Machine-learning estimates, not calculations

We ran ML-r2SCAN on oxygen hopping via vacancies in SiC [P63mc] (4H, on Si's site, paired with a vacancy of Si, charge -2) and found that its hopping barrier for long-range diffusion is 6.04 eV.